These calculated values have been blurred a little, so none is exact

approximate HSE06 run on hexagonal lanthana in No. 164, interstitial Ti diffusion, +2 charge state, unpaired electrons: 2 (remark: The lowest form's or the saddle's largest moves, in the smaller cell and then in HSE06, add up to over 0.8 Å, so HSE06's value is less sure) finished: migration barrier (within the (0 0 1) plane) = 1.51 eV
approximate r2SCAN run on hcp titanium in No. 194, vacancy-mediated Mg diffusion on the Ti sublattice finished: migration barrier (within the (0 0 1) plane) = 0.7 eV